# Values estimated by a neural network for materials that may not exist

| compound | space group | theory | result |
|---|---|---|---|
| monoclinic SnVO3 | C2/c, #15 | ML-r²SCAN+U | valence-band hole effective mass 5.2 mₑ |
| monoclinic Li2AgPaS4 | P2/m, #10 | ML-r²SCAN | valence-band hole effective mass 0.77 mₑ |
| Fr2LiNbS4 | P-1 | ML-HSE06 with spin-orbit coupling where it matters, averaged at 300 K, over all directions | average hole effective mass (HSE06) 2.70 mₑ |
| Pt(N3)3 | P-1 | ML-r²SCAN+rVV10 | valence-band hole effective mass 3.8 mₑ |
| triclinic TlSnBr4 | P-1, #2 | ML-r²SCAN+U+rVV10 | valence-band hole effective mass 1.79 mₑ |
| orthorhombic C6H8MnN2O4S | Cmcm, #63 | ML-r²SCAN+rVV10 | valence-band hole effective mass 11.6 mₑ |
| cubic Cs6K5Gd3Sn2Cl24 | Fm-3m, #225 | ML-r²SCAN+rVV10 | valence-band hole effective mass 4.1 mₑ |
| orthorhombic VOF3 | P2_12_12_1, #19 | ML-r²SCAN+rVV10 | valence-band hole effective mass 9.5 mₑ |
| monoclinic Li6Y3SbO9 | C2/m, #12 | ML-r²SCAN | valence-band hole effective mass 2.40 mₑ |
| tetragonal Au2O3 | P-42_1c, #114 | ML-r²SCAN | valence-band hole effective mass 3.3 mₑ |
| triclinic C10H20MoN2O2 | P-1, #2 | ML-r²SCAN+rVV10 | valence-band hole effective mass 18.5 mₑ |
| monoclinic Li3SiTe3 | C2/m, #12 | ML-r²SCAN+rVV10 | valence-band hole effective mass 0.82 mₑ |
| triclinic H24C28SNCl3O7 | P-1, #2 | ML-r²SCAN+rVV10 | valence-band hole effective mass 14.3 mₑ |
| cubic K2Po | Fm-3m, #225 | ML-r²SCAN+rVV10 | valence-band hole effective mass 7.4 mₑ |
| triclinic Na3V5O14 | P-1, #2 | ML-r²SCAN+rVV10 | valence-band hole effective mass 8.2 mₑ |
| TlIn3P4 | P-43m | ML-r²SCAN+rVV10 | valence-band hole effective mass 0.49 mₑ |
| trigonal Ba2PdCl6 | P-31m, #162 | ML-r²SCAN+rVV10 | valence-band hole effective mass 8.4 mₑ |
| tetragonal BeGeAs2 | P4_3, #78 | ML-r²SCAN | valence-band hole effective mass 0.34 mₑ |
| Sr3Ag2Sc2Se5S2 | P21/m | ML-r²SCAN | valence-band hole effective mass 0.68 mₑ |
| monoclinic Na3SrFe2(PO4)3 | C2/c, #15 | ML-r²SCAN+U | valence-band hole effective mass 22.4 mₑ |
| monoclinic TiGe7O16 | P2, #3 | ML-r²SCAN | valence-band hole effective mass 6.2 mₑ |
| tetragonal Mg5Al2Te8 | I-4m2, #119 | ML-r²SCAN | valence-band hole effective mass 1.16 mₑ |
| orthorhombic Cs2Zn3SnAs4 | C222, #21 | ML-r²SCAN+rVV10 | valence-band hole effective mass 0.52 mₑ |
| trigonal Sr2H2Te | P-3m1, #164 | ML-r²SCAN | valence-band hole effective mass 0.52 mₑ |
| tetragonal Sr2InTaO6 | P4/nmm, #129 | ML-r²SCAN, averaged at 300 K, over all directions | avg. mh* 1.69 mₑ |
| Si2B2O7 | C2/m | ML-r²SCAN | valence-band hole effective mass 2.58 mₑ |
| monoclinic BaAgMgF6 | C2/c, #15 | ML-r²SCAN | valence-band hole effective mass 16.2 mₑ |
| Li4AlNbO6 | C2 | ML-r²SCAN | valence-band hole effective mass 2.31 mₑ |
| tetragonal SrCd2Bi4O9 | P4/nbm, #125 | ML-r²SCAN+rVV10 | valence-band hole effective mass 1.97 mₑ |
| monoclinic KMoO3F | P2_1/m, #11 | ML-r²SCAN | valence-band hole effective mass 8.0 mₑ |
| ZnAu2SiS4 | P-42c | ML-r²SCAN+rVV10 | valence-band hole effective mass 0.77 mₑ |
| monoclinic CaLu2ZnPbO7 | P2/m, #10 | ML-r²SCAN | valence-band hole effective mass 1.90 mₑ |